{"compound": "BaCo", "space_group": "Pnma, orthorhombic", "system": "neutral barium vacancy, Ba-rich limit", "method": "ML-r2SCAN meta-GGA", "E_form [eV]": 1.41}
{"compound": "Os2PdGa", "space_group": "P63/mmc", "system": "neutral Ga vacancy, Ga-rich", "method": "ML-r²SCAN+rVV10", "E_form [eV]": 1.95}
{"compound": "La12Pr2Co4P3N3", "space_group": "Immm, orthorhombic", "system": "neutral phosphorus vacancy, P-rich limit", "method": "ML-r²SCAN+rVV10", "E_form [eV]": 4.26}
{"compound": "MgGeN2", "space_group": "I41/amd, tetragonal", "system": "neutral nitrogen vacancy, N-rich limit", "method": "ML-DFT (PBEsol)", "E_form [eV]": 2.64}
{"compound": "Cs12La5BiCuV5Te20Se4", "space_group": "F222, orthorhombic", "system": "neutral lanthanum vacancy, La-rich limit", "method": "ML-r²SCAN+rVV10", "E_form [eV]": 5.84}
{"compound": "Sr3Ga3Ge2TaTe14", "space_group": "P321, trigonal", "system": "neutral germanium vacancy, Ge-rich limit", "method": "ML-r2SCAN meta-GGA", "E_form [eV]": 1.61}
{"compound": "ScPd3S4", "space_group": "Pm-3n", "system": "neutral Pd vacancy, Pd-rich", "method": "ML-r2SCAN meta-GGA", "E_form [eV]": 0.90}
{"compound": "FeSb", "space_group": "Pnma", "system": "neutral Fe vacancy, Fe-rich", "method": "ML-r2SCAN meta-GGA", "E_form [eV]": 0.27}
{"compound": "Zr3GaN4", "space_group": "R-3m, rhombohedral", "system": "neutral gallium vacancy, Ga-rich limit", "method": "ML-r2SCAN meta-GGA", "E_form [eV]": -0.52}
{"compound": "Hf3Ru2N", "space_group": "P4132", "system": "neutral N vacancy, N-rich", "method": "ML-r2SCAN meta-GGA", "E_form [eV]": 3.63}
{"compound": "YAg2Cs3", "space_group": "P6/mmm, hexagonal", "system": "neutral cesium vacancy, Cs-rich limit", "method": "ML-r2SCAN meta-GGA", "E_form [eV]": 0.83}
{"compound": "Ti2ZnCdCo2SnGe", "space_group": "Cm, monoclinic", "system": "neutral cobalt vacancy, Co-rich limit", "method": "ML-r2SCAN meta-GGA", "E_form [eV]": 0.75}
{"compound": "HfSiO4", "space_group": "I41/amd", "system": "neutral O vacancy, O-rich", "method": "ML-r²SCAN0", "E_form [eV]": 6.23}
{"compound": "RbLiZnTe2", "space_group": "I-4m2", "system": "neutral Te vacancy, Te-rich", "method": "ML-r²SCAN+rVV10", "E_form [eV]": 3.21}
{"compound": "Sc4N2S3", "space_group": "Pnnm, orthorhombic", "system": "neutral scandium vacancy, Sc-rich limit", "method": "ML-r2SCAN meta-GGA", "E_form [eV]": 7.90}
{"compound": "MgZr4N3", "space_group": "P63/mmc, hexagonal", "system": "neutral nitrogen vacancy, N-rich limit", "method": "ML-r2SCAN meta-GGA", "E_form [eV]": 3.70}